# Surrogate-model predictions for real and hypothetical materials

ML-r2SCAN run on KBa2SrSn2Ta2O12 (space group R-3m) finished: shear modulus = 99 GPa